Rough figures, taken from calculations and perturbed at random.

Using approximate r2SCAN, we find that the migration barrier (in all three dimensions) for interstitial P (Pᵢ) diffusion in garnet Al₅O₁₂Y₃ (singly negative) (remark: In r2SCAN a form with the displaced host atom further from the guest, or the host further rearranged, lies up to 0.3 eV below the lowest compact form) is about 0.5 eV.
This section concerns interstitial Ti (Tiᵢ) diffusion in wurtzite GaN (doubly positive, unpaired electrons: 2) (remark: If the spin changes on the way, to 0 unpaired electrons, the barrier in r2SCAN could be as low as 1.26 eV; If the spin changes on the way, to 0 unpaired electrons, the barrier in HSE06 could be as low as 1.52 eV), whose migration barrier (within the (0 0 1) plane) in approximate r2SCAN is 2.2 eV.
Note that the approximate HSE06 migration barrier (within the (0 0 1) plane) for interstitial Si (Siᵢ) diffusion in tetragonal OSn (net charge 0) (remark: In r2SCAN a form with the displaced host atom further from the guest, or the host further rearranged, lies up to 0.2 eV below the lowest compact form; In r2SCAN, at the lowest form, the triplet lies only +0.07 eV from the closed shell before it relaxes, and no path was calculated in it) is 2.54 eV.
Question: For interstitial Ca (Caᵢ) diffusion in zinc-blende SZn (doubly positive), what is the migration barrier (in all three dimensions) in approximate r2SCAN? Answer: 0.47 eV.
Method: approximate HSE06; property: migration barrier (in all three dimensions); structure: interstitial Sb (Sbᵢ) diffusion in wurtzite BeO (triply positive) (remark: In r2SCAN a form with the displaced host atom further from the guest, or the host further rearranged, lies up to 0.1 eV below the lowest compact form); value: about 1.9 eV.
Evaluating the migration barrier (within the (0 0 1) plane) for Al migration by the interstitial mechanism in WS2 (P63/mmc, bulk 2H, charge +1) (remark: r2SCAN's barrier changed by -0.12 eV from the smaller supercell to the larger, so it may not be converged in the cell's size) with approximate HSE06 gives 1.38 eV.
The migration barrier (along [0 0 1]) that approximate HSE06 assigns to interstitial He (Heᵢ) diffusion in α-quartz GeO₂ (net charge 0) is 0.53 eV.
For interstitial Ru (Ruᵢ) diffusion in bixbyite O₃Y₂ (singly positive, unpaired electrons: 1) (remark: If the spin changes on the way, to 3 unpaired electrons, the barrier in r2SCAN could be as low as 2.10 eV; If the spin changes on the way, to 3 unpaired electrons, the barrier in HSE06 could be as low as 2.14 eV), the migration barrier (in all three dimensions) expected from approximate r2SCAN is about 2.54 eV.
Modelling interstitial Be (Beᵢ) diffusion in anatase O₂Ti (doubly positive) with approximate HSE06, one finds that the migration barrier (in all three dimensions) is 1.4 eV.
[approximate r2SCAN] The migration barrier (within the (0 0 1) plane) for Mo migration by the interstitial mechanism in BeO (P63mc, wurtzite, charge +2, unpaired electrons: 2) is 1.38 eV.
Method: approximate HSE06; property: migration barrier (in all three dimensions); structure: Be migration by the vacancy mechanism in GaAs (F-43m, zinc-blende, on Ga's site, paired with a vacancy of Ga, charge -4) (remark: The guest and the vacancy have formal charges of one sign, so they may repel, and be kept together only by the definition); value: about 2.55 eV.
The approximate r2SCAN prediction for the migration barrier (along [0 0 1]) of O-vacancy-assisted migration of O-site N in rutile O₂Sn (singly positive) is about 1.9 eV.
For the migration barrier (along [0 0 1]) of interstitial Pd (Pdᵢ) diffusion in α-quartz GeO₂ (doubly positive), approximate r2SCAN yields about 1.23 eV.
